{"formula": "BiNbO4", "sg": "P3", "xc": "ML-hybrid DFT (HSE06)", "estimated bandgap energy [eV]": 4.2}
{"formula": "Mg5Te3Se2", "sg": "I-4m2", "xc": "ML-DFT (r2SCAN)", "hole eff. mass [m₀]": 1.1}
{"formula": "NiTi2O2(PO4)2", "sg": "P21/c", "xc": "ML-r²SCAN+U and HSE06", "static dielectric constant κ": 11}
{"formula": "glassy Te0.52Bi0.48O1.76", "xc": "ML-r²SCAN with HSE06's shift", "remark": "a learned potential made the glass; this method failed a lab check", "estimated Tauc gap [eV]": 3.5}